Estimated by a model fitted to DFT

ML-r2SCAN+rVV10 run on YB₂(112̄0) [P6/mmm]/Pb₂ZrTiO₆(110) [I4mm] [perovskite (100)] junction (remark: this method failed a lab check: work of separation) finished: ideal work of separation = 1.92 J/m²
ML-r2SCAN+rVV10 run on Re(0001) [P6₃/mmc]/CsPbF₃(110) [Pm3̄m] junction (remark: this method failed a lab check: work of separation) finished: ideal work of separation = 0.84 J/m²
ML-r2SCAN+rVV10 run on HoRh(111) [Pm3̄m]/CrSb(0001) [P6₃/mmc] junction finished: ideal work of separation = 3.09 J/m²
ML-r2SCAN+rVV10 run on NdBO₃(101) [Pnma]/Ca₃BiN(100) [Pm3̄m] junction finished: ideal work of separation = 1.25 J/m²
ML-r2SCAN+rVV10 run on Rh(100) [Fm3̄m]/YScO₃(100) [Pnma] junction (remark: this method failed a lab check: work of separation) finished: ideal work of separation = 1.93 J/m²
ML-r2SCAN+rVV10 run on Fm-3m AgCl(100) on P4/nmm AgLaOS(001) finished: ideal work of separation = 1.07 J/m²
ML-r2SCAN+rVV10 run on Al(111) on PbF2(110) (fluorite structure) (remark: this method failed a lab check: a work of adhesion's change between two substrates) finished: ideal work of separation = 0.76 J/m²
ML-r2SCAN+rVV10 run on Ti₅Se₄(100) [I4/m]/ZnV₂O₆(001) [C2/m] junction (remark: this method failed a lab check: work of separation) finished: ideal work of separation = 0.94 J/m²